Mo3Si/AlGaN2(10-10) interface by ML-r2SCAN with HSE06 band edges (remark: this method failed a lab check) => φBn 1.75 eV
Pt3In/AlGaSb2(001) interface by ML-r2SCAN with HSE06 band edges (remark: this method failed a lab check) => φBn 0.51 eV
Zr2Ni/AlN(0001) interface by ML-r2SCAN with HSE06 band edges (remark: this method failed a lab check) => φBn 2.83 eV
Na on 3C-SiC(110) by ML-r2SCAN with HSE06 band edges (remark: this method failed a lab check) => φBn 0.86 eV
VSn2/GaSb(001) interface by ML-r2SCAN with HSE06 band edges (remark: this method failed a lab check) => φBn 0.51 eV
EuSi2/O-terminated diamond(111) interface by ML-r2SCAN with HSE06 band edges (remark: this method failed a lab check) => φBn 2.61 eV
ZrW2 on Ga2AsSb(001) by ML-r2SCAN with HSE06 band edges (remark: this method failed a lab check) => φBn 0.05 eV
TaSn2/GaN(0001) interface by ML-r2SCAN with HSE06 band edges (remark: this method failed a lab check) => φBn 0.49 eV
V/β-Ga2O3(001) interface by ML-r2SCAN with HSE06 band edges (remark: this method failed a lab check) => φBn -0.04 eV
Sc3CoC4/Si(111) interface by ML-r2SCAN with HSE06 band edges (remark: this method failed a lab check) => φBn 0.37 eV
Nb3Ga2/GaAs(110) interface by ML-r2SCAN with HSE06 band edges (remark: this method failed a lab check) => φBn 0.50 eV
Bi on AlN(0001) by ML-r2SCAN with HSE06 band edges (remark: this method failed a lab check) => φBn 2.04 eV
ScNi2Ga/H-terminated diamond(111) interface by ML-r2SCAN with HSE06 band edges (remark: this method failed a lab check) => φBn 4.44 eV
Mg2Cu/AlN(0001) interface by ML-r2SCAN with HSE06 band edges (remark: this method failed a lab check) => φBn 2.59 eV
RhSi/SiGe(110) interface by ML-r2SCAN with HSE06 band edges (remark: this method failed a lab check) => φBn 0.79 eV
Ti3Pt5/Ge(001) interface by ML-r2SCAN with HSE06 band edges (remark: this method failed a lab check) => φBn 0.55 eV
Ti3SiC2/InAlP2(110) interface by ML-r2SCAN with HSE06 band edges (remark: this method failed a lab check) => φBn 0.91 eV
ZrIr2/F-terminated diamond(111) interface by ML-r2SCAN with HSE06 band edges (remark: this method failed a lab check) => φBn 0.52 eV
Ti3Pt/H-terminated diamond(001) interface by ML-r2SCAN with HSE06 band edges (remark: this method failed a lab check) => φBn 4.54 eV
TiNi3/ZnO(10-10) interface by ML-r2SCAN with HSE06 band edges (remark: this method failed a lab check) => φBn -0.16 eV
Lu5Si3/GaAs(110) interface by ML-r2SCAN with HSE06 band edges (remark: this method failed a lab check) => φBn 0.43 eV
Au5Sn/AlN(000-1) interface by ML-r2SCAN with HSE06 band edges (remark: this method failed a lab check) => φBn 3.39 eV
Sc3RuC4/GaSb(110) interface by ML-r2SCAN with HSE06 band edges (remark: this method failed a lab check) => φBn 0.26 eV
VP/O-terminated diamond(001) interface by ML-r2SCAN with HSE06 band edges (remark: this method failed a lab check) => φBn 3.19 eV
Zr3Si2/GaN(0001) interface by ML-r2SCAN with HSE06 band edges (remark: this method failed a lab check) => φBn 0.45 eV
YRh5/AlGaSb2(001) interface by ML-r2SCAN with HSE06 band edges (remark: this method failed a lab check) => φBn 0.44 eV
Gd on 3C-SiC(001) by ML-r2SCAN with HSE06 band edges (remark: this method failed a lab check; 4f levels left out) => φBn 0.43 eV
VSb2/SiGe(001) interface by ML-r2SCAN with HSE06 band edges (remark: this method failed a lab check) => φBn 0.74 eV
PtTe/InGaP2(001) interface by ML-r2SCAN with HSE06 band edges (remark: this method failed a lab check) => φBn 1.07 eV
ZrRh3/BP(001) interface by ML-r2SCAN with HSE06 band edges (remark: this method failed a lab check) => φBn 1.21 eV
Nb2AlC/AlGaN2(000-1) interface by ML-r2SCAN with HSE06 band edges (remark: this method failed a lab check) => φBn 1.90 eV
Hf2Ni/diamond(001) interface by ML-r2SCAN with HSE06 band edges (remark: this method failed a lab check) => φBn 4.04 eV